Estimates, from a fitted model

For each compound: ML-estimated band gap [eV]; ML-estimated polycrystalline bulk modulus [GPa]
Nd0.09V1.91S5 is 0.8 35
Pr2GeTeO4 is 2.3 100
KRb0.98Ba0.02P2Se8 is 2.3 14
Ba8B12Bi10O41 is 3.4 49
Ni0.94Cr0.06WO4 is 2.8 170
CuGaSeTe0.95O0.05 is 1.4 60
Fd-3m Li2CdPb3Se8 is 1.0 41
InAsSe3 is 1.4 33
Ta0.6Nb1.4FeO6 is 1.7 170
BaNaZnHg2P3 is 0.8 45
BaCu2Ge0.6Sn0.4Se4 is 1.7 46
NdTlAg2Se3 is 1.2 44
BaAg2SiS4 is 2.4 50
CsHgSb0.97Al0.03Se3 is 1.7 18
R-3m Bi0.65Sb1.35Te3 is 0.16 38
CuSnTe3 is 0.44 31
Ca0.96Ba0.04Se is 4.0 52
Li3MoO4F is 4.8 45
germanium monoxide is 2.0 40
Si26Ni0.9Mn14.1 is 0.66 150
Cd2Er3Sb3O14 is 4.0 160
Sr2La3Nb3Br2O13 is 3.7 80
Cu0.425Ag0.075GePb1.75S4 is 1.6 38
ScMnO2 is 2.7 140
LiN2V is 1.8 90
Pnma CaDy2MnO5 is 3.2 140
Na4CdAs2 is 1.2 25
AgSe2Y is 1.9 54
CuRbS4Y2 is 2.1 58
Cmc21 RbLi0.6Na0.4B2H8 is 7.1 15
Al0.05Ga4.336Cu1.001Se8.613 is 1.8 47
Rb3Nb9(TeO8)4 is 3.3 73